Estimates, from a fitted model

For each compound: ML-estimated Debye temperature [kelvins]; ML-estimated melting point [kelvin]; ML-estimated volume per atom [Å³/atom]; ML-estimated enthalpy of formation from the elements [eV/atom]
Zr4V7Sn | 292 1715 17.46 -0.20
PTe3 | 135 561 32.6 0.07
Ba3EuCu2As4 | 223 1468 27.4 -1.0
NaPSr | 332 1452 25.5 -1.0
GePd2C (P63/mmc) | 307 1209 13.32 -0.08
Y10Al3Co | 281 1274 27.2 -0.31
Hf4La2O | 202 1718 23.2 -0.9
Re2AuI | 163 1462 21.3 0.11
KMnI3 | 121 773 37.5 -1.2
YbSi2Ru2 (I4/mmm, #139) | 313 2035 16.16 -0.8
CaLa2P2N6 | 484 1835 13.61 -1.4
TiGa0.58Ge1.42 | 444 1429 16.05 -0.48
Lu2CrCoO6 | 406 1916 10.96 -2.9
C2H4Zn4N | 348 779 11.50 -0.08
Sr2CdSb2 | 211 1289 33.1 -0.9
Eu3NiSb5 | 193 1352 27.6 -0.9
Ti4GeC3 | 762 2604 11.82 -0.9
BeFe2O4 | 658 1678 9.59 -2.1
EuNi2Sb2 | 213 1473 19.89 -0.65
CeFe2Si2N | 474 1742 13.84 -0.79
BNi4Zr | 468 1718 11.50 -0.51
NaHfSN | 378 1941 16.16 -1.7
Cu3InNa | 246 898 16.53 -0.05
Zr1.3Ni2Sn1.7 | 348 1613 17.05 -0.62
Ta0.4V0.6 | 283 2265 15.57 -0.09
LaAsPt | 238 1862 22.2 -1.3
Mn9Nb3Si5 | 525 1781 12.90 -0.48
Te0.42Hf0.58 | 205 2160 24.5 -0.75
In2Ru | 315 1379 18.75 -0.15
EuAu2As2 | 171 1220 21.3 -0.60
GdAgOs4 | 258 2176 17.04 -0.02
Ni15Ir2Te15 | 238 1251 18.77 -0.26